Tc2O5(SeO4)2 (Pba2) by ML-r²SCAN+rVV10 shifted to the HSE06 gap -> ν_d 17.9
C8H8Cl2NiN2Si2 (C2/c) by ML-r²SCAN+rVV10 shifted to the HSE06 gap -> ν_d 25.6
C14H11RbO4 (No. 15) by ML-r²SCAN+rVV10 shifted to the HSE06 gap -> ν_d 24.1
C6H16Cl2P2Pb (No. 2) by ML-r²SCAN+rVV10 shifted to the HSE06 gap -> ν_d 22.4
SiC3H9I (No. 15) by ML-r²SCAN+rVV10 shifted to the HSE06 gap -> ν_d 35.8
C14H13N3 (No. 2) by ML-r²SCAN+rVV10 shifted to the HSE06 gap -> ν_d 14.3
MgLaGaS4 (I-4) by ML-r²SCAN shifted to the HSE06 gap -> ν_d 16.2
GeLa2O9Ti2 (No. 12) by ML-r²SCAN shifted to the HSE06 gap -> ν_d 28.5